ML-DFT (r2SCAN) predicts that Al2Ag2Se3SF16 in R-3 has a longitudinal sound speed of 3.37 km/s.
ML-DFT (r2SCAN) predicts that Ti5SiRu4Rh4 in #51 has a longitudinal sound speed of 6.40 km/s.
ML-r²SCAN+rVV10 predicts that Re2O5(SeO4)2 in I-42m has a longitudinal sound speed of 3.12 km/s.
ML-DFT (r2SCAN) gives La2Pd5Cu2 in P4/mmm a longitudinal sound speed of 3.99 km/s.
ML-DFT (r2SCAN) predicts that YF3 in #221 has a longitudinal sound speed of 6.22 km/s.
ML-DFT (r2SCAN) predicts that Cs2YAu3 in #65 has a longitudinal sound speed of 2.27 km/s.
ML-DFT (r2SCAN) predicts that Ba2CaMnN4 in #61 has a longitudinal sound speed of 4.79 km/s.
ML-r²SCAN+U gives Mg3FeAs3O12 in P-1 a longitudinal sound speed of 6.45 km/s.
ML-DFT (r2SCAN) gives Zr2PdZn in #38 a longitudinal sound speed of 4.75 km/s.
ML-DFT (r2SCAN) gives Al2ZnRh9C in P4/mmm a longitudinal sound speed of 6.07 km/s.
ML-DFT (r2SCAN) predicts that Sr9Ca5ZnSb3Au4 in #15 has a longitudinal sound speed of 3.23 km/s.
ML-r²SCAN+rVV10 predicts that Mn2PdSe2S4 in #160 has a longitudinal sound speed of 3.75 km/s.
ML-DFT (r2SCAN) predicts that Mg2Pd4AlSn in R-3m has a longitudinal sound speed of 4.88 km/s.
ML-DFT (r2SCAN) predicts that YRh4Al3 in #140 has a longitudinal sound speed of 5.76 km/s.
ML-DFT (r2SCAN) predicts that Zr4Rh in #64 has a longitudinal sound speed of 4.76 km/s.
ML-DFT (r2SCAN) predicts that ErScSi2Ge4Rh9 in #66 has a longitudinal sound speed of 5.50 km/s.
ML-DFT (r2SCAN) predicts that CsTaTeO6 in P4122 has a longitudinal sound speed of 5.77 km/s.
ML-DFT (r2SCAN) gives Hf2Nb3Fe in #166 a longitudinal sound speed of 4.62 km/s.
ML-r²SCAN+rVV10 gives Y2AsS in #123 a longitudinal sound speed of 5.78 km/s.
ML-DFT (r2SCAN) predicts that Y2AgSc6 in P-3m1 has a longitudinal sound speed of 4.84 km/s.
ML-DFT (r2SCAN) gives Ni2VGe in #123 a longitudinal sound speed of 5.96 km/s.
ML-DFT (r2SCAN) predicts that V6In2N in #164 has a longitudinal sound speed of 5.61 km/s.
ML-DFT (r2SCAN) gives FeCoIn2 in #10 a longitudinal sound speed of 4.34 km/s.
ML-DFT (r2SCAN) predicts that W4CoSi in #124 has a longitudinal sound speed of 5.62 km/s.